Estimates, from a fitted model

# ML-estimated static relative permittivity; ML-estimated modulus of rigidity [gigapascals]; ML-estimated band-gap energy [electronvolts]
RbKO: 10 11.1 2.7
Co$_{0.3}$Fe$_{2.7}$O$_{4}$: 19 64 1.7
Bi$_{1.8}$La$_{0.2}$S$_{3}$: 75 22.4 1.0
Ba$_{2}$Ho$_{0.9}$Yb$_{0.1}$NbCe$_{0.018}$O$_{6.036}$: 41 83 3.6
Bi$_{0.3}$Y$_{0.7}$PO$_{4}$: 13 46.6 4.7
AsTiAlO$_{6}$: 15 78 3.5
BiIF$_{10}$ (Ibca): 7.0 10.4 3.9
LuGeTaO$_{6}$: 18 84 4.5
Y$_{12}$GeO$_{20}$: 13 68 5.8
Ba$_{2}$Fe$_{2}$Li$_{2}$Nb$_{2}$O$_{11}$: 29 62 2.2
PbZr$_{0.39}$Ti$_{0.61}$O$_{3}$: 310 42.2 3.7
KH$_{4}$C$_{3}$S$_{3}$Br$_{3}$O: 5.4 5.4 2.8
Ba9La2Ti12O36: 180 72 3.4
La0.91In0.09N: 67 54 1.6
CoOF: 10 48.7 1.9
NiSr(MoO$_{4}$)$_{2}$: 9 32.3 2.5
La$_{0.13}$Ca$_{0.87}$MnO$_{3}$: 33 102 1.5
Sr$_{2}$CuTe$_{0.46}$W$_{0.54}$O$_{6}$: 18 58 2.5
V2Ge2O9: 10 41.0 2.7
CaAl$_{3}$H$_{5}$O$_{8}$: 9 51 6.8
LiCu0.2Mg0.8PO4: 6.8 53 3.8
Al3FeB4O12: 9 100 3.5
SrNbF$_{7}$: 8 25.5 6.3
Pb0.9Mg0.1TiO3: 100 44.5 3.7
PbTi$_{0.29}$Sn$_{0.71}$O$_{3}$: 290 52 3.4
V$_{0.77}$Mo$_{0.23}$O$_{2}$: 31 82 0.49
Lu$_{2}$Se$_{5}$O$_{13}$: 11 21.6 4.5
Au0.15Cu0.85I: 7.0 13.7 2.7
Pr$_{2}$W$_{5}$O$_{13}$: 20 71 1.1
ErSiTaO$_{6}$ (Pbcn): 17 84 4.7
Pr2SrPtO6: 18 58 2.2
NaAgTeO4: 9 25.6 2.5